Q: What does ML-r2SCAN+rVV10 give for HfNi3Sb5Sr4 [#2]?
A: The spin polarisation of current is -2 %.

Q: What does ML-r²SCAN give for Pt2Tl3 [#166]?
A: The states at Fermi level with spin-orbit coupling is 0.39 per eV per atom.

Q: What does ML-r²SCAN give for AlPdSrZn2 [#44]?
A: The interband ε2 (1 eV) is 40.

Task: estimate the ML-r2SCAN shifted to the HSE06 gap+SOC result for Sc3AlBi4S9O3 [P-1].
Answer: onset of direct absorption at 10 per μm 2.2 eV

Task: estimate the ML-r²SCAN result for YOF [Pbca].
Answer: ionic permittivity 9

Q: What does ML-r2SCAN shifted to the HSE06 gap give for NpO5RbTi [#31]?
A: The direct absorption at 589 nm is 0 per μm.

Q: What does ML-r2SCAN+U give for F15SrTl3Zn2 [#26]?
A: The electron mass (along c) is 0.5 m_e.

Task: estimate the ML-r2SCAN+rVV10 result for Pb14H11RbO4 [P41].
Answer: electron density of states mass 1.0 m_e

Q: What does ML-r²SCAN give for As2CuLi2O7 [#15] (T = 300 K)?
A: The median lifetime (heat carriers) is 6 ps.

Q: What does ML-r2SCAN+rVV10 give for Fm-3m HfC(100)/I4/mmm In(110)?
A: The contact potential is 0.2 eV.

Task: estimate the ML-r²SCAN result for Ir3PtBi4 [P2/m].
Answer: hydrostatic bulk modulus 135 GPa

Task: estimate the ML-r2SCAN+U result for B6Cu9O22Ti2 [#2].
Answer: largest spin moment within a sphere 0.7 μB

Q: What does ML-r2SCAN+U shifted to the HSE06 gap give for CoF6Mn [#148]?
A: The refractive index at 589 nm (along c) is 1.9.

Q: What does ML-r²SCAN give for CsLi2S3Sc [#62]?
A: The strongest infrared line is 321 cm-1.

Task: estimate the ML-r²SCAN result for Ba5La3Se8 [R-3m].
Answer: elastic constant (C33) 74 GPa

Q: What does ML-r2SCAN+rVV10 shifted to the HSE06 gap give for C3H7SrN3O3Se3 [P21/c]?
A: The birefringence at long wavelengths is 0.4.

Task: estimate the ML-r²SCAN result for Ge2Hf6Pt6Ru4Sr [#225].
Answer: interband ε2 (5 eV) 13

Task: estimate the ML-r2SCAN+rVV10 and r2SCAN result for As2Cs2Si [#72].
Answer: electron polaron binding 34 meV

Q: What does ML-r²SCAN give for CaPt3Si4SrZn [#129]?
A: The longitudinal sound speed is 4.5 km/s.

Q: What does ML-r²SCAN give for LaPt5 [P6/mmm]?
A: The vibrational free energy (600 K) is -222 meV/atom.

Task: estimate the ML-r2SCAN+rVV10 shifted to the HSE06 gap result for CsBaBi [P4/nmm].
Answer: direct absorption at 589 nm 12 per μm

Q: What does ML-r²SCAN give for Zr6Pd5Al [Immm]?
A: The interband ε2 (1 eV) is 42.

Q: What does ML-r²SCAN give for OsPZr [#62]?
A: The elastic constant (C13) is 154 GPa.

Task: estimate the ML-r2SCAN+U result for MnCrRhO4 [P1].
Answer: lead of parallel spins over the best other order -24 meV per magnetic atom